# ML estimates

[ML-DFT (r2SCAN)] Ga2Rh2Y [No. 139]: predicted band gap = 0.00 eV
[ML-DFT (r2SCAN)] film of Mn on amorphous Al2O3 (remark: a learned potential made the glass; this method failed a lab check): effective work function = 4.24 eV
[ML-RPBE] Y3Zr2 [No. 43], (331) surface plane: adsorption energy of H by RPBE = -1.02 eV
[ML-r2SCAN+rVV10] SScSn [No. 63]: bulk modulus = 71 GPa
[ML-DFT (r2SCAN)] Ni7Rh3 [No. 12], (11-2) surface plane: work function = 4.93 eV
[ML-DFT (r2SCAN)] glassy Ba27Sb13Se53S7 (at.%) (remark: a learned potential made the glass): static dielectric constant = 18.1
[ML-DFT (r2SCAN)] non-crystalline Al76Co13B11 (at.%) (remark: a learned potential made the glass): formation energy = -0.02 eV/atom
[ML-r2SCAN and r2SCAN+rVV10] CuPbPuS3 [No. 11]: static dielectric constant = 29.3
[ML-HSE06 + SOC] In0.6875Ga0.3125As0.5625P0.4375/In0.1875Al0.8125As0.75Sb0.25 on InP(001) (remark: this method failed a lab check): hole barrier from the first layer into the second = -0.04 eV
[ML-DFT (r2SCAN)] AgAlCdTe4Zn [No. 82], (114) surface plane: surface energy = 0.37 J/m2
[ML-DFT (r2SCAN)] a-SiO2/a-HfO2 heterostructure with a ternary oxide interlayer of 50 cation% Li and 50 cation% Rb (remark: a learned potential made the glass; this method failed a lab check; the HfO2 is largely crystalline): threshold shift = -1.609 V
[ML-r2SCAN+rVV10] NbRb3Se2Te2 [No. 42], (113) surface plane: surface energy = 0.28 J/m2
[ML-r2SCAN+rVV10] glassy Ge5Te57Se38 (at.%) (remark: a learned potential made the glass): density = 5.22 g/cm³
[ML-DFT (r2SCAN)] FeO6Pb2Ta [No. 107] (remark: without LO-TO splitting): highest zone-center phonon frequency = 820 cm-1
[ML-r2SCAN+rVV10] cubic PbTiO3(110)/Ca2Si(001) interface (remark: this method failed a lab check): work of separation = 1.83 J/m²
[ML-DFT (r2SCAN)] Mn2RhTi [No. 99], (110) surface plane: surface energy = 1.92 J/m2
[ML-DFT (r2SCAN)] film of Au3Hf on amorphous HfSiO4 (remark: a learned potential made the glass; this method failed a lab check): effective work function = 4.33 eV
[ML-r2SCAN+rVV10] 1L-Bi2Se3/Au(100): unrelaxed work of separation = 0.76 J/m²
[ML-HSE06 with spin-orbit coupling where it matters, averaged at 300 K, over all directions] CuHgKSiTe4 [No. 82]: mean hole mass in HSE06 = 0.54 mₑ
[ML-DFT (r2SCAN)] RhSc3Y [No. 59], (021) surface plane: surface energy = 1.20 J/m2
[ML-r2SCAN+rVV10 with HSE06 band edges] 1L-InSe/Re(0001) (remark: this method failed a lab check): electron barrier = 0.68 eV
[ML-hybrid DFT (HSE06)] Pd8Sb2S [C2/m]: predicted band gap = 0.00 eV
[ML-r2SCAN+rVV10 with HSE06 band edges] monolayer ZrS3 on graphite (remark: this method failed a lab check): electron barrier = 0.16 eV
[ML-DFT (r2SCAN)] Re3Mn on amorphous Al2O3 with 4.5 O/nm² between them (remark: a learned potential made the glass; this method failed a lab check): effective work function = 4.73 eV
[ML-r2SCAN+rVV10] glassy (SiO2)0.78(MgO)0.15(GeO2)0.07 (remark: a learned potential made the glass): Young's modulus = 69 GPa
[ML-DFT (r2SCAN)] AlCd2ClO3 [No. 129]: formation energy = -1.98 eV/atom
[ML-DFT (r2SCAN)] C2Cs2MoO4S5 [No. 2], absolute temperature 300 K: isotopically pure lattice thermal conductivity = 0.47 W/(m K)
[ML-r2SCAN with HSE06 band edges] AuCuMnS4Si [No. 82], V_S, in the growth environment that most promotes this defect (remark: further charges may be stable): formation energy with Fermi level in mid gap = 1.76 eV
[ML-DFT (r2SCAN)] C7H6AgN5 [No. 1], (2-10) surface plane: surface energy = 0.14 J/m2
[ML-r2SCAN+rVV10] C6Co3KN8O9 [No. 2]: hole mass = 14.5 m_e
[ML-r2SCAN+U] As4BeCaCuO16Sb2 [No. 14]: shear modulus = 28.9 GPa
[ML-r2SCAN+rVV10] amorphous In52Al31Zr17 oxide (remark: a learned potential made the glass): density = 5.60 g/cm³